These calculated values have been blurred a little, so none is exact.

Approximate r²SCAN puts the energy required to form a vacancy for diffusion of the Cu_Ti-V_Ti complex in hcp titanium at 2.8 eV.
The approximate r2SCAN+rVV10 with HSE06 band edges conduction band lineup (PtSe2 measured from SnS2) for a PtSe2/SnS2 van der Waals heterostructure is about 1.2 eV.
The entry for Ge on La's site next to Ge on La's site in hexagonal La2O3 (P-3m1) (remark: some electrons of Ge_La–Ge_La(-4) may be the host's own; Ge_La–Ge_La(-4) may not be converged; the host may rearrange around Ge_La–Ge_La(-4)) records the approximate HSE metastable ε(-3/-4) − Ev as 4.1 eV.
The table lists the approximate HSE metastable ε(+2/+1) − Ev for S on O's site next to interstitial O in beta-Ga2O3 (C2/m) (remark: S_O–O_i(+2) has rearranged away from the named sites) as about 2.3 eV.
Using approximate HSE, we find that the Eb (energy cost of separating the pair) for neutral pair from neutral constituents for Si on the Al site paired with Si on the Al site in rhombohedral LAO is -0.52 eV.
The approximate HSE06+SOC number for the valence band lineup (In0.875Al0.125Sb measured from In0.25Al0.3125Ga0.4375Sb) of InAlSb (87.5% In)/In0.25Al0.3125Ga0.4375Sb, coherently strained to (001)-oriented In0.625Ga0.375Sb is 0.27 eV.
In approximate r²SCAN, the interfacial segregation energy relative to bulk In0.25Ga0.75N associated with a substitutional Al impurity (Ga or In site) at the In0.25Ga0.75N/GaN(0001) interface (0.71 × 10¹⁴ atoms per square centimeter) is 0.03 eV.
Here the ε(-1/-2) − Ev for S on the O site paired with Nb on the Hf site in baddeleyite-type hafnia (remark: some electrons of Nb_Hf–S_O(-2) may be the host's own; a level of Nb_Hf–S_O may be missing) is given by approximate r²SCAN as about 4.46 eV.
System: S on Si's site next to S on Si's site in diamond cubic Si (Fd-3m); functional: approximate HSE; Eb (energy cost of separating the pair) for neutral pair from neutral constituents: 2.48 eV.
With approximate HSE, the Eb (energy cost of separating the pair) for neutral pair from neutral constituents for Mg on the Ga site paired with Mg on the Ga site in gallium phosphide (GaP) is about 0.08 eV.
Result for an oxygen–aluminum divacancy in alpha-aluminum oxide (R-3c, no. 167), approximate PBE0 level, ε(0/-1) − Ev: about 1.97 eV.
For reference, the approximate HSE three-dimensional migration energy for Pt hopping between interstitial positions in zincblende boron arsenide (neutral) is 1.1 eV.
We consider the Au (111)–corundum-structured In2O3 (01−12) interface, for which the approximate r2SCAN+rVV10 with HSE06 band edges n-SBH is 0.6 eV.
Approximate HSE | a C interstitial paired with a substitutional Sn atom in silicon (Si) | ε(+1/0) − Ev | about 0.71 eV
This section concerns Cu3VS4 (100)/KPrO2 (10-14) (remark: 4f levels left out), whose conduction band lineup (Cu3VS4 measured from KPrO2) in approximate r2SCAN+rVV10 with HSE06 band edges is -1.9 eV.
For the E_seg relative to the bulk for B_Ge at the a-Ti0.50(Si,Ge)0.50/Si0.5Ge0.5 interface (wide sample 6, plane 1, site 6, neighbors: 1 Ti, 1 Ge, 2 Si), the approximate r2SCAN (VASP, relaxed) value is about 0.30 eV.
